Estimates, from a fitted model

# ML-estimated mean atomic volume [Å³]; ML-estimated formation enthalpy [eV atom⁻¹]
ZrAlPd | 17.44 -0.82
Co3Sn1.7In0.3S2 | 15.74 -0.38
MnGaBi3Se7 | 26.2 -0.48
K3TbNb4O12 | 13.26 -2.96
Li2Al2Sb3 | 24.1 -0.41
Mg2HN (Fd-3m) | 11.36 -0.67
Sb9GaCl9 | 31.4 -0.63
Ta2Tl | 19.35 0.12
CaIr0.72Pt0.28O3 | 11.49 -1.90
Li5Hg19 | 21.2 -0.24
Ca2PbGe2O7 | 14.41 -2.37
Ag3Cu2PO6 | 12.72 -1.10
CdFeAgO3 | 13.28 -1.17